Q: What does ML-DFT-r2SCAN give for ThMg2Te4 [Pnma, #62] (for T = 300 K)?
A: The four-phonon share of heat-carrying phonon scattering in per cent is 9.